Machine-learning estimates, not calculations

When the Rh(111)/LaGa2(0001) interface is calculated with ML-r2SCAN+rVV10, the work of separation is 4.05 J/m^2.

We ran ML-r2SCAN+rVV10 on the Pt2Si3(10-10)/HfSi2(010) interface and found that its work of separation is 3.08 J/m^2.

When the TaB2(0001)/Na2PtO2(011) interface is calculated with ML-r2SCAN+rVV10 (remark: this method failed a lab check: work of separation), the work of separation is 0.98 J/m^2.

We ran ML-r2SCAN+rVV10 on the BiFeO3(11-20)/SrHfO3(001) interface and found that its work of separation is 2.69 J/m^2.

We ran ML-r2SCAN+rVV10 on the Cu(111)/AlGaN2(010) [wurtzite (10-10)] interface (remark: this method failed a lab check: work of separation) and found that its work of separation is 2.01 J/m^2.

We ran ML-r2SCAN+rVV10 on the P2O5(100)/Lu2Ti2O7(110) interface and found that its work of separation is 0.38 J/m^2.

We ran ML-r2SCAN+rVV10 on the NbAs2(10-1)/hexagonal MoS2(0001) interface (remark: this method failed a lab check: work of separation) and found that its work of separation is 0.34 J/m^2.

We ran ML-r2SCAN+rVV10 on a film of Cu(001) on Sn-terminated CaSnO3(010) (remark: this method failed a lab check: a work of adhesion's change between two substrates) and found that its work of separation is 1.71 J/m^2.

We ran ML-r2SCAN+rVV10 on the PbSe(100)/rhombohedral Ga2O3(10-11) interface and found that its work of separation is 1.14 J/m^2.

We ran ML-r2SCAN+rVV10 on Pmmn RuB2(100) on P-3m1 SrZn2P2(0001) (remark: this method failed a lab check: work of separation) and found that its work of separation is 1.72 J/m^2.

When F-43m NiMnSb(111) on R-3m PdCoO2(01-15) is calculated with ML-r2SCAN+rVV10, the work of separation is 3.89 J/m^2.

We ran ML-r2SCAN+rVV10 on P6/mmm FeSn(0001) on P63/mmc SrIn2P2(0001) (remark: this method failed a lab check: work of separation) and found that its work of separation is 1.96 J/m^2.

When Pnma Nb2C(100) on Pm-3m ZrRh3(100) is calculated with ML-r2SCAN+rVV10, the work of separation is 4.38 J/m^2.

We ran ML-r2SCAN+rVV10 on the HfB12(111)/Mg4Ta2O9(0001) interface (remark: this method failed a lab check: work of separation) and found that its work of separation is 0.94 J/m^2.

We ran ML-r2SCAN+rVV10 on the ZrGeTe4(010)/MgGeP2(110) interface and found that its work of separation is 0.37 J/m^2.

We ran ML-r2SCAN+rVV10 on the Ni3Se2(01-12)/orthorhombic SrZrO3(001) interface (remark: this method failed a lab check: work of separation) and found that its work of separation is 0.91 J/m^2.

When the InAs(110)/K2O(110) interface is calculated with ML-r2SCAN+rVV10, the work of separation is 1.22 J/m^2.

When R-3m LiRhO2(10-14) on C2/c Ba2ZnO3(001) is calculated with ML-r2SCAN+rVV10, the work of separation is 1.24 J/m^2.

When P63/mcm Y5Ge3(10-10) on P42/mnm GeO2(100) is calculated with ML-r2SCAN+rVV10 (remark: this method failed a lab check: work of separation), the work of separation is 3.11 J/m^2.

We ran ML-r2SCAN+rVV10 on P63/mmc Mo2GaC(0001) on Cmcm CaSO4(001) (remark: this method failed a lab check: work of separation) and found that its work of separation is 0.81 J/m^2.

We ran ML-r2SCAN+rVV10 on the Nb3Te4(10-10)/PdCu3(110) interface and found that its work of separation is 2.09 J/m^2.

When the SrF2(110)/ZnSnAs2(100) interface is calculated with ML-r2SCAN+rVV10, the work of separation is 0.55 J/m^2.

When P4/mmm TaRu(101) on Pnma GdGaO3(100) is calculated with ML-r2SCAN+rVV10 (remark: this method failed a lab check: work of separation), the work of separation is 2.83 J/m^2.

When the CoSn2(101)/LaZn(110) interface is calculated with ML-r2SCAN+rVV10, the work of separation is 1.98 J/m^2.